Surrogate-model predictions

crystal	space group	case	theory	remark	result
ceria (CeO2)	Fm-3m	Hf on Ce's site next to Sr on Ce's site	ML-predicted hybrid DFT (HSE06)	shallow levels aren't counted	charge-state transition level (0/1-) referenced to the VBM 1.01 eV
alpha-quartz silicon(IV) oxide	No. 154	complex of vanadium at an interstitial site and a Mg-for-Si substitution	ML-hybrid DFT (HSE06)	shallow levels aren't counted	charge-state transition level (2+/1+) referenced to the VBM 0.7 eV
cubic Y2O3	Ia-3	interstitial Co next to interstitial O	estimated hybrid DFT (HSE06)	shallow levels aren't counted	charge-state transition level (2-/3-) referenced to the VBM 5.64 eV
hafnium(IV) oxide (HfO$_2$)	No. 29	complex of Cr at an interstitial site and a Mn-for-Hf substitution	ML-hybrid DFT (HSE06)	shallow levels aren't counted	charge-state transition level (3+/2+) referenced to the VBM 1.68 eV
elemental silicon (Si)	-	complex of Cu at an interstitial site and a monovacancy	surrogate hybrid DFT (HSE06)	shallow levels aren't counted	charge-state transition level (0/1-) referenced to the VBM 0.66 eV
A-type lanthanum sesquioxide	-	complex of a W-for-La substitution and a Ge-for-La substitution	estimated hybrid DFT (HSE06)	shallow levels aren't counted	charge-state transition level (3-/4-) referenced to the VBM 4.65 eV
2H-moly disulfide	-	complex of a Ta-for-Mo substitution and a Ca-for-Mo substitution	estimated hybrid DFT (HSE06)	shallow levels aren't counted	charge-state transition level (1-/2-) referenced to the VBM 0.72 eV
ordered Hf$_{0.5}$Zr$_{0.5}$O$_2$	No. 7	complex of the O self-interstitial and a N-for-O substitution, an ordered alloy	ML-hybrid DFT (HSE06)	shallow levels aren't counted	charge-state transition level (1-/3-) referenced to the VBM 2.69 eV
rhombohedral LaAlO3	R-3c	Mn on La's site next to Ti on Al's site	estimated hybrid DFT (HSE06)	shallow levels aren't counted	charge-state transition level (3+/2+) referenced to the VBM 0.26 eV
4H-SiC	P63mc	P on C's site next to interstitial vanadium (V, which isn't a vacancy)	surrogate hybrid DFT (HSE06)	shallow levels aren't counted	charge-state transition level (4+/3+) referenced to the VBM 0.18 eV
alpha-quartz germanium(IV) oxide	No. 152	complex of H at an interstitial site and a Mg-for-Ge substitution	estimated hybrid DFT (HSE06)	shallow levels aren't counted	charge-state transition level (0/1-) referenced to the VBM 2.19 eV
monoclinic gallium sesquioxide	-	complex of a Re-for-Ga substitution and an Al-for-Ga substitution	ML-hybrid DFT (HSE06)	shallow levels aren't counted	charge-state transition level (2+/1+) referenced to the VBM 2.48 eV